Within ML-DFT-PBEsol, Ga3Cu4Ag3Au2 (space group I-4, No. 82) is found to have a bulk resistivity at room temperature of 10.8 μΩ cm.
Within ML-DFT-r2SCAN, SmMnP (space group P63/mmc) is found to have a bulk resistivity at room temperature of 74 μΩ cm.
DyZrB4 (space group P6/mmm, No. 191) was studied in ML-DFT-r2SCAN, where its bulk resistivity at room temperature equals 9.3 μΩ cm.
Within ML-DFT-r2SCAN, Mo2FePt3 (space group P4/mmm, No. 123) is found to have a bulk resistivity at room temperature of 14.7 μΩ cm.
SrCaCu2 (space group R3m, No. 160) was studied in ML-DFT-r2SCAN, where its bulk resistivity at room temperature equals 11.7 μΩ cm.
BaFeSn6Ir2 (space group Pmmm) was studied in ML-DFT-r2SCAN, where its bulk resistivity at room temperature equals 71 μΩ cm.
Zr4ThC5 (space group I4/mmm) was studied in ML-DFT-r2SCAN, where its bulk resistivity at room temperature equals 31.4 μΩ cm.
Cr11Cu2SbS18 (space group Fmmm, No. 69) was studied in ML-DFT-PBEsol, where its bulk resistivity at room temperature equals 150 μΩ cm.
Within ML-DFT-r2SCAN, LaAg2Si2 (space group I4/mmm) is found to have a bulk resistivity at room temperature of 13.7 μΩ cm.
AgGa7 (space group Fm-3m) was studied in ML-DFT-r2SCAN, where its bulk resistivity at room temperature equals 10.5 μΩ cm.
Within ML-PBEsol + spin-orbit coupling, In5Ge3 (space group P3m1, No. 156) is found to have a bulk resistivity at room temperature of 38.0 μΩ cm.
BaSrSbAsPt2 (space group P213, No. 198) was studied in ML-DFT-r2SCAN, where its bulk resistivity at room temperature equals 68 μΩ cm.
Dy3GaPt4 (space group P-6, No. 174) was studied in ML-DFT-r2SCAN, where its bulk resistivity at room temperature equals 41.8 μΩ cm.
Within ML-DFT-r2SCAN, AgAu7C4Se4 (space group R-3m, No. 166) is found to have a bulk resistivity at room temperature of 37.5 μΩ cm.
Within ML-DFT-r2SCAN, RuRh3Be16Al4 (space group R3m) is found to have a bulk resistivity at room temperature of 20.1 μΩ cm.
Within ML-DFT-r2SCAN, Sm3Ni2La2N3 (space group I4/mmm, No. 139) is found to have a bulk resistivity at room temperature of 52 μΩ cm.
La4RuCu (space group C2/c) was studied in ML-DFT-r2SCAN, where its bulk resistivity at room temperature equals 202 μΩ cm.
Mn17Ru12 (space group I-43m, No. 217) was studied in ML-DFT-r2SCAN, where its bulk resistivity at room temperature equals 144 μΩ cm.
As2SnN (space group P63/mmc, No. 194) was studied in ML-DFT-PBEsol, where its bulk resistivity at room temperature equals 30.8 μΩ cm.
Within ML-DFT-r2SCAN, Li2AgAl (space group F-43m, No. 216) is found to have a bulk resistivity at room temperature of 6.3 μΩ cm.
HfZrGa (space group P63/mmc, No. 194) was studied in ML-DFT-r2SCAN, where its bulk resistivity at room temperature equals 39.2 μΩ cm.
Within ML-DFT-r2SCAN, Pt2RhSi (space group Pnma, No. 62) is found to have a bulk resistivity at room temperature of 51 μΩ cm.
Within ML-DFT-r2SCAN, Sc4GaS2 (space group Cmcm, No. 63) is found to have a bulk resistivity at room temperature of 85 μΩ cm.
Ta3AlC2 MAX phase was studied in ML-DFT-r2SCAN, where its bulk resistivity at room temperature equals 33.2 μΩ cm.
Within ML-DFT-r2SCAN, LaPd2In (space group Pmma) is found to have a bulk resistivity at room temperature of 30.3 μΩ cm.
Within ML-DFT-r2SCAN, CaZr2Si4Pd6Rh (space group P-3m1, No. 164) is found to have a bulk resistivity at room temperature of 44.6 μΩ cm.
Within ML-DFT-r2SCAN, Ta3S (space group I-42m) is found to have a bulk resistivity at room temperature of 188 μΩ cm.
Ta2MoS6 (space group P63/m) was studied in ML-PBEsol + spin-orbit coupling, where its bulk resistivity at room temperature equals 111 μΩ cm.
Within ML-DFT-r2SCAN, Y2AuSi2 (space group P4/mbm, No. 127) is found to have a bulk resistivity at room temperature of 46.2 μΩ cm.
Within ML-DFT-r2SCAN, Hf7Sc2GeOs8 (space group Cmcm, No. 63) is found to have a bulk resistivity at room temperature of 9.2 μΩ cm.
TbNi2C2 (space group P-1, No. 2) was studied in ML-DFT-PBEsol, where its bulk resistivity at room temperature equals 53 μΩ cm.
Th2Mg10AgSn4 (space group Imm2, No. 44) was studied in ML-DFT-r2SCAN, where its bulk resistivity at room temperature equals 55 μΩ cm.